Machine-learning estimates, not calculations

zincblende Si₀.₅Ge₀.₅ (space group F4̄3m), S_Si-Liᵢ associate, alloy in an ordered configuration by ML-predicted HSE (remark: shallow levels aren't counted) → (+2/+1) charge transition level above the VBM 0.12 eV
monoclinic ZrO₂, La_Zr-Crᵢ associate by surrogate HSE → binding energy of the complex (energy released on pairing) for La_Zr (q = -1) + Crᵢ (q = 0) → (La_Zr–Crᵢ) (q = -1) 0.32 eV
wurtzite ZnO (space group P63mc), Na on Zn's site next to interstitial C by ML-estimated HSE → binding energy of the complex (energy released on pairing) for Na_Zn (q = -1) + Cᵢ (q = +1) → (Na_Zn–Cᵢ) (q = 0) 0.92 eV
wurtzite GaN (space group P63mc), Sb on Ga's site next to interstitial Cr by ML-predicted HSE → binding energy of the complex (energy released on pairing) for neutral pair from neutral constituents 0.48 eV
3C-SiC (space group F4̄3m), Mg_C-Sn_Si associate by estimated HSE (remark: shallow levels aren't counted) → (+1/0) charge transition level above the VBM 0.95 eV
bixbyite In₂O₃ (space group Ia3̄), Ca_In-Lu_In associate by ML-predicted HSE → binding energy of the complex (energy released on pairing) for Ca_In (q = 0) + Lu_In (q = 0) → (Ca_In–Lu_In) (q = 0) 0.11 eV
monoclinic HfO₂, Ca_Hf-Li_Hf associate by surrogate HSE → binding energy of the complex (energy released on pairing) for Ca_Hf (q = -2) + Li_Hf (q = 0) → (Ca_Hf–Li_Hf) (q = -2) 1.07 eV
HfSiO₄ (space group I4₁/amd), Al_Si-Zn_Si associate by ML-HSE → binding energy of the complex (energy released on pairing) for Fermi level at the conduction band minimum -0.69 eV